Approximate values from a learned model for materials that may not exist (not calculations).

* TiWS4 (space group P2): ML-r2SCAN+rVV10 modulus of rigidity (G) 30.1 GPa
* Ca9Ga10Nb2Si6O42 (space group P1): ML-DFT (r2SCAN) hole effective mass 15.5 m_0